Estimates, from a fitted model

For each compound: ML-estimated compression modulus [gigapascals]; ML-estimated polycrystalline Young's modulus [GPa]; ML-estimated coefficient of linear thermal expansion [10⁻⁶ K⁻¹]
CuP [#62]: 99 120 12.7
NaC8 [#70]: 99 180 11.9
Ti3Si0.78Ge0.22C2: 179 330 9.1
Zn0.89Mn0.11Se: 63 68 7.9
F5FeGa: 75 90 11.5
LaCrAs3: 96 110 13.7
YInZn2 [#225]: 73 110 17.7
Ca2.99Mg0.01Fe1.9Al0.1Si3O12: 156 220 6.7
As2C2 [#71]: 60 120 15.7
MnCoVH: 170 220 12.2
Ho2W2O7: 178 210 7.2
RhAsSe: 148 210 8.3
Os2N: 387 370 5.9
LiSc0.99Cr0.01SiO4: 129 180 8.4
Al6P: 81 100 14.0
ZnClO: 32.3 43 19.1
BGe: 123 230 7.5
NdNa2O4: 64 80 21.6
Sr2CoTe3: 36.3 47 16.9
SrLi2Sn: 31.5 52 24.3
K2Ce3F11: 62 76 18.3
Li4Be3P3BrO12: 77 110 15.1
Tb2Pb2O7: 165 190 9.6
NbNi2: 202 220 9.5